Machine-learning estimates, not calculations

* monoclinic HfO2 in P21/c, Mn-on-Hf substitution and the S_O substitutional defect on neighbouring sites: estimated HSE06 energy lowering upon pairing, Mn_Hf(-3) + S_O(0) → Mn_Hf–S_O(-3) 1.12 eV